Estimates for ideal, clean interfaces

| compound | theory | remark | interfacial work of separation [J/m²] |
|---|---|---|---|
| CsCl-type HoHg(111)/hexagonal Nb$_4$AlC$_3$(0001) junction | ML-estimated r2SCAN+rVV10 | - | 3.16 |
| trigonal Ta$_2$C(0001)/4H-CdBr$_2$(0001) junction | ML-estimated r2SCAN+rVV10 | this method failed a lab check: work of separation | 0.64 |
| A15 Cr$_3$Si(110)/hexagonal Mg(10$\bar{1}$1) junction | ML-estimated r2SCAN+rVV10 | - | 2.86 |
| AuCu3-type TmIn$_3$(111)/trigonal SnSe$_2$(0001) junction | ML-estimated r2SCAN+rVV10 | this method failed a lab check: work of separation | 1.14 |
| P63/mcm Y5Ge3(10-10) on Fm-3m Cu(110) | ML-estimated r2SCAN+rVV10 | - | 3.02 |
| hexagonal ZnS(10$\bar{1}$0) [4H polytype]/monoclinic SrNb$_2$O$_6$(011) junction | ML-estimated r2SCAN+rVV10 | - | 0.83 |
| Ag(001)–lithiophosphate-structured Li$_3$PO$_4$(010) interface | ML-estimated r2SCAN+rVV10 | this method failed a lab check: a work of adhesion's change between two substrates | 0.53 |
| M-LiTa$_3$O$_8$(110)/rhombohedral BaTiF$_6$(01$\bar{1}$2) junction | ML-estimated r2SCAN+rVV10 | - | 0.83 |
| Cmce KO(010) on I4/m CsAgO(100) | ML-estimated r2SCAN+rVV10 | - | 0.51 |
| hexagonal BN(0001)/orthorhombic PbCl$_2$(001) junction | ML-estimated r2SCAN+rVV10 | - | 0.24 |
| Fm-3m GeTe(110) on I-42d CdGeAs2(101) | ML-estimated r2SCAN+rVV10 | - | 0.46 |
| Cc BiScO3(010) on Pnma LaLuO3(001) | ML-estimated r2SCAN+rVV10 | - | 2.65 |
| Cmcm Zr3AlN(001) on I4/mcm Ta5Si3(211) | ML-estimated r2SCAN+rVV10 | - | 3.47 |
| hcp Os(0001)/cubic ScPd$_3$(111) junction | ML-estimated r2SCAN+rVV10 | - | 4.73 |
| Fe(110)–ruthenium diboride-structured OsB$_2$(210) interface | ML-estimated r2SCAN+rVV10 | this method has passed no lab check, and failed one on pairs that react | 3.76 |
| I4/mcm KInTe2(100) on P63/mmc BaAgSb(0001) | ML-estimated r2SCAN+rVV10 | - | 0.53 |
| hexagonal WC(11$\bar{2}$0)/hexagonal LaCu$_2$(10$\bar{1}$1) junction | ML-estimated r2SCAN+rVV10 | - | 3.33 |
| hexagonal AuSn(10$\bar{1}$0)/orthorhombic InPO$_4$(010) junction | ML-estimated r2SCAN+rVV10 | this method failed a lab check: work of separation | 0.85 |
| Ibam SiSe2(110) on P213 ZrOS(100) | ML-estimated r2SCAN+rVV10 | - | 0.61 |
| fcc Ag(111)/CrB-type TaB(111) junction | ML-estimated r2SCAN+rVV10 | - | 2.51 |
| Cd(0001)–Ta-terminated 211 MAX-structured Ta$_2$AlC(0001) interface | ML-estimated r2SCAN+rVV10 | this method has passed no lab check, and failed one on pairs that react | 3.09 |
| Pnma PtSi(011) on P63/mmc Ta2GaC(0001) | ML-estimated r2SCAN+rVV10 | - | 3.9 |
| cubic ZrOS(100)/orthorhombic SrBi$_2$Ta$_2$O$_9$(100) junction | ML-estimated r2SCAN+rVV10 | - | 2.23 |
| cubic CaS(100)/monoclinic ZrO$_2$(111) junction | ML-estimated r2SCAN+rVV10 | - | 0.79 |
| cubic CoAl(110)/hexagonal ScTe(10$\bar{1}$0) junction | ML-estimated r2SCAN+rVV10 | - | 1.32 |
| orthorhombic Pd$_2$B(010)/orthorhombic BaSiO$_3$(001) junction | ML-estimated r2SCAN+rVV10 | this method failed a lab check: work of separation | 0.76 |
| monoclinic NbSe$_3$(001)/tetragonal CuGaSe$_2$(101) junction | ML-estimated r2SCAN+rVV10 | this method failed a lab check: work of separation | 0.44 |
| hexagonal YGa$_2$(0001)/orthorhombic Ru$_2$Si(100) junction | ML-estimated r2SCAN+rVV10 | - | 4.25 |
| β′-NbRu(101)/tetragonal Ni$_3$P(110) junction | ML-estimated r2SCAN+rVV10 | - | 3.91 |
| Pd(111)–In$_2$O$_3$(0001) (corundum type) interface | ML-estimated r2SCAN+rVV10 | this method failed a lab check: a work of adhesion's change between two substrates | 1.44 |
| cubic BaMoO$_3$(111)/β-K$_2$SO$_4$(100) junction | ML-estimated r2SCAN+rVV10 | this method failed a lab check: work of separation | 0.86 |
| hexagonal Ho(10$\bar{1}$0)/TiO$_2$(100) (P4$_2$/mnm) junction | ML-estimated r2SCAN+rVV10 | this method failed a lab check: work of separation | 2.83 |